Machine-learning estimates, not calculations

| Formula | System | Functional | Result |
|---|---|---|---|
| polar orthorhombic HfO2 | N(i) in the -3 charge state | estimated r2SCAN | migration barrier 1.28 eV |
| 3C-SiC | +2 state of interstitial Ta atoms | ML-estimated r2SCAN | kinetic barrier to long-range diffusion 1.79 eV |